Crystal & Space group & System & Functional & Remark & Result \\
\hline
La$_5$Si$_3$ contact on Ga$_2$AsSb(110) & - & - & ML-r²SCAN & - & interface energy per unit area -1.19 J/m2 \\
Cd3MgTe4 & Pmn21 & (210) surface & ML-r2SCAN+rVV10 & - & ionization energy 5.74 eV \\
Au$_8$Ir$_{12}$Cd$_5$Gd$_5$ & P3m1, #156 & - & ML-r²SCAN & - & estimated electronic band gap 0.00 eV \\
Zr$_6$Mn$_4$InCo$_4$Ge$_7$Ru$_2$(001) surface & Cmcm, #63 & - & ML-r²SCAN & - & surface energy 1.77 J/m2 \\
Pt$_2$CoGe$_4$(106) surface & C2/m, #12 & - & ML-RPBE & - & RPBE adsorption energy of H -0.06 eV \\
gold(100) (Fm$\bar{3}$m) deposited on calcium zirconate (100) (Pnma) & - & - & ML-r2SCAN+rVV10 with HSE06 band edges & this method failed a lab check & n-type barrier height 2.45 eV \\
rhodium(001)/N-terminated tantalum nitride (10$\bar{1}$2) (tungsten carbide type) interface & - & - & ML-r2SCAN+rVV10 & this method failed a lab check & work of separation (WoS) 3.14 J/m2 \\
yttrium diboride (10$\bar{1}$1) (P6/mmm) covered by hafnium oxide (210) (Pca2$_1$) & - & - & ML-r2SCAN+rVV10 & this method failed a lab check & work of interfacial separation 2.23 J/m2 \\
barium tungstate (001) (I4$_1$/a) covered by gallium antimonide (110) (F$\bar{4}$3m) & - & - & ML-r2SCAN+rVV10 & this method failed a lab check & work of interfacial separation 0.36 J/m2 \\
NbFeF$_6$(001) surface & I4/mmm, #139 & from the bulk band edges & ML-r2SCAN+U & - & ionization energy 5.17 eV \\
YPO4 & P21/c & Cl on O's site & an ML model of the study of a defect (r2SCAN, against HSE06's band edges) & further charges may be stable & defect formation energy at mid-gap under the most favorable growth conditions 2.56 eV \\
FeGaYB glass (atomic ratio Fe:Ga:Y:B = 62:15:12:11) & - & - & ML-r²SCAN & a learned potential made the glass & E$_{form}$ -0.01 eV atom⁻¹ \\
Al$_3$Cd$_2$Sb$_3$Te$_2$ & Pbcm, #57 & - & ML-r2SCAN+rVV10 & - & formation energy from the elements -0.31 eV atom⁻¹ \\
RhLa & Cmcm, #63 & - & ML-PBEsol with spin–orbit coupling & - & intrinsic resistivity at 300 K 33.8 μΩ-cm \\
tin(100)/molybdenum disilicide-structured tungsten disilicide (101) interface & - & - & ML-r2SCAN+rVV10 & this method failed a lab check & work of separation (WoS) 1.67 J/m2 \\
In$_4$Zn$_9$Hf$_3$ & R3, #146 & - & ML-r²SCAN & - & estimated electronic band gap 0.00 eV \\